Machine-learning estimates, not calculations

compound & theory & interface separation energy [J m⁻²] \\
\hline
P6$_{4}$22 TaSi$_{2}$(10-10) deposited on P6/mmm NbAu$_{2}$(10-11) & ML-estimated r²SCAN+rVV10 & 3.27 \\